formula & space group & system & method & remark & result \\
\hline
amorphous Co66Ca34 oxide & - & - & ML-r2SCAN+rVV10 & a learned potential made the glass & energy of formation ΔE$_{f}$ -2.1 eV/atom \\
InAs$_{1-x}$P$_{x}$ (x = 0.8125)/AlAs$_{1-x}$Sb$_{x}$ (x = 0.0625) grown on GaAs(001) & - & - & ML-HSE06+SOC & this method failed a lab check & conduction-band offset (AlAs$_{0.9375}$Sb$_{0.0625}$ minus InAs$_{0.1875}$P$_{0.8125}$) 0.4 eV \\
K3Al5Hg6Ge2Te18 & R3 & As on Te's site & ML-r2SCAN+rVV10 with HSE06 band edges & further charges may be stable & charge-state transition level (0/−1) referenced to the VBM 0.3 eV \\
monoclinic TaTiSbO$_{6}$ & Cc, No. 9 & - & ML-r2SCAN & - & enthalpy of formation -2.7 eV/atom \\
hexagonal CaScCH & P6$_{3}$mc, No. 186 & zirconium substituting for scandium, optimal growth conditions for forming the defect & ML-r2SCAN with HSE06 band edges & further charges may be stable & midgap formation energy 0.1 eV \\
triclinic YKP$_{2}$S$_{6}$ & P$\bar{1}$, No. 2 & V$_{Y}$ migration, ion charge: 1, path: the easiest & ML-HSE06 on a learned potential's paths & - & migration energy 1.6 eV \\
Pd(001) coating on zinc blende-structured SiC(110) & - & - & ML-r2SCAN+rVV10 with HSE06 band edges & - & barrier height Φ$_{Bn}$ 0.9 eV \\
orthorhombic intermetallic Cu$_{13}$Be$_{3}$ & Amm2, No. 38 & - & ML-r2SCAN, quasi-harmonic to first order & - & mean linear thermal expansion coefficient at room temperature from r2SCAN 14 ppm/K \\